Estimated by a model fitted to DFT

Calculations on the Nb_Ga substitutional defect directly beside the Sb-on-Zn substitution in crystalline InGaZnO4, with Ga and Zn ordered in rows with estimated HSE06 yield a binding energy (positive if they attract) (between neutral defects) of -0.25 eV.
With ML-predicted HSE06, we obtain for F substituting for O paired with an extra, interstitial Cu atom in α-quartz SiO2 a binding energy of the pair in charge state -2 of 0.07 eV.
With ML-HSE06, we obtain for the nearest-neighbour pair of As at a site normally held by Zn and substitutional Ag on the Zn site in zinc-blende ZnS in F-43m a binding energy of the complex formed via Ag_Zn(-1) + As_Zn(0) → Ag_Zn–As_Zn(-1) of 0.22 eV.
With ML-predicted HSE06, we obtain for an extra, interstitial Ni atom beside a Ni_i interstitial in zinc-blende GaAs in F-43m a binding energy of the complex formed via Ni_i(+1) + Ni_i(+1) → Ni_i–Ni_i(+2) of 0.07 eV.
With estimated HSE06, we obtain for the Fe_Hf-Re_Hf pair in HfO2 in Pca21 a binding energy (attraction positive) for Fe_Hf(-1) + Re_Hf(+3) → Fe_Hf–Re_Hf(+2) of 0.61 eV.
Calculations on the first-neighbour pair formed by a single Be atom replacing C and the Cl interstitial in diamond (C) with estimated HSE06 yield a complex binding energy for total charge -1 of 4.35 eV.
With estimated HSE06, we obtain for Cl at a site normally held by N paired with the Al-on-Ga substitution at nearest-neighbour distance in hexagonal GaN a complex binding energy with E_F at the valence band's top of 0 eV.
With estimated HSE06, we obtain for B on Si's site next to Pd on Si's site in Si-I a binding energy (positive if they attract) (B_Si(-1) + Pd_Si(0) → B_Si–Pd_Si(-1)) of 0.1 eV.
Calculations on the Te_O-Ti_Ga pair in β-Ga2O3 with ML-estimated HSE06 yield a binding energy of the complex formed via Te_O(+2) + Ti_Ga(+1) → Te_O–Ti_Ga(+3) of -0.57 eV.
Calculations on the F_O-Te_O complex in rutile (TiO2) with estimated HSE06 yield a defect-pair binding energy for F_O(+1) + Te_O(+2) → F_O–Te_O(+3) of 0.17 eV.
Calculations on Al on Ge's site next to C on Ge's site in rutile GeO2 with ML-predicted HSE06 yield a binding energy (positive if they attract) (between neutral defects) of 0.77 eV.
Calculations on the O vacancy next to P substituting for O in θ-Al2O3 with estimated HSE06 yield a binding energy (positive if they attract) (P_O(-1) + v_O(0) → P_O–v_O(-1)) of 0.48 eV.
With ML-estimated HSE06, we obtain for a complex of P in place of one Si atom and interstitial Na in 4H-SiC in P63mc a binding energy of the complex formed via P_Si(+1) + Na_i(+1) → P_Si–Na_i(+2) of -0.51 eV.
Calculations on N on S's site next to interstitial Co in bulk 2H-MoS2 with ML-estimated HSE06 yield a binding energy (positive if they attract) (between neutral defects) of 1.78 eV.
With ML-estimated HSE06, we obtain for a complex of substitutional Sn on the Ge site and F at an interstitial site at nearest-neighbour separation in diamond-cubic Ge a pair binding energy for a Fermi level at the conduction band's bottom of -0.01 eV.
With estimated HSE06, we obtain for a complex of substitutional Sc on the Si sublattice and an extra, interstitial H atom in orthorhombic Si2N2O a stabilization energy of the pair in Sc_Si(-1) + H_i(+1) → Sc_Si–H_i(0) of 1.52 eV.
Calculations on the 1NN complex of a single Be interstitial with an extra Li atom between lattice sites in wurtzite AlN with ML-estimated HSE06 yield a binding energy (Fermi level at the conduction band's bottom) of 0.8 eV.
Calculations on S on O's site next to interstitial Li in m-ZrO2 with estimated HSE06 yield a binding energy (attraction positive) for S_O(0) + Li_i(+1) → S_O–Li_i(+1) of 0.15 eV.
Calculations on a nearest-neighbor pair of substitutional Li on the Ca sublattice and an As_F substitution in alpha-CaF2 with estimated HSE06 yield a binding energy in the neutral charge state of 4.19 eV.
Calculations on the Se_Ge-Be_i complex in SiGe, ordered as zinc blende (the real alloy is random) with ML-estimated HSE06 yield a binding energy (positive if they attract) (Se_Ge(0) + Be_i(0) → Se_Ge–Be_i(0)) of 0.67 eV.
Calculations on interstitial H next to interstitial N in zinc-blende ZnSe with ML-predicted HSE06 yield a binding energy of the complex formed via H_i(+1) + N_i(-1) → H_i–N_i(0) of 1.79 eV.
Calculations on the Fe_In-K_i pair in bixbyite In2O3 in Ia-3 with ML-estimated HSE06 yield a fixed-charge binding energy for Fe_In(0) + K_i(+1) → Fe_In–K_i(+1) of 0.19 eV.
With surrogate HSE06, we obtain for a single Sn atom replacing Si with a single Sc atom replacing Si as its nearest neighbour in β-Si3N4 a pair binding energy for a Fermi level at mid-gap of -0.12 eV.
With ML-estimated HSE06, we obtain for a Si atom occupying a Cu site next to Zr on the Cu site in cuprite Cu2O an association energy for Si_Cu(0) + Zr_Cu(+1) → Si_Cu–Zr_Cu(+1) of 0.34 eV.